Properties predicted by machine learning for possibly hypothetical materials:

Q: What does an ML model of a dielectric-dependent hybrid + spin-orbit coupling give for SrSnO3/Ba0.5Sr0.5TiO3 on BiSc0.25In0.75O3(001) (remark: this method failed a lab check)?
A: The valence band offset ΔEv (positive if lower in Ba0.5Sr0.5TiO3) is -0.95 eV.

Task: estimate the ML model of a dielectric-dependent hybrid + spin-orbit coupling result for the PbSn0.5Zr0.5O3–Pb0.5Ba0.5SnO3 heterointerface on Ba0.5Ca0.5Zr0.75Ti0.25O3(001) (remark: this method failed a lab check).
Answer: valence band offset ΔEv (positive if lower in Ba0.5Pb0.5SnO3) 0.71 eV